Q: What does ML-DFT (r2SCAN) give for Na1 Sb1 Zn1(100) surface (space group Pbca)?
A: The ionization energy is 2.80 eV.

Task: estimate the ML-DFT (r2SCAN) result for amorphous Hf₀.₉₆Ti₀.₀₄O₂ (remark: a learned potential made the glass).
Answer: static dielectric constant 19.6